# Neural-network predictions (not calculations)

formula; theory; remark; result
MgTe/ZnxMg1−xS (x = 0.625) heterostructure, strained to AlP (110); ML-HSE06 + spin-orbit coupling; this method failed a lab check; electron barrier from the first layer into the second 0.25 eV
TiNi2Ga on top of c-BN(001); ML-r2SCAN with HSE06 band edges; this method failed a lab check; electron barrier 3.08 eV